Estimates from a network trained on simulations for real and hypothetical materials (not simulated directly):

When UIr [Cmcm] is calculated with ML-PBEsol + SOC, the phonon-limited resistivity at 300 K is 50 μΩ cm.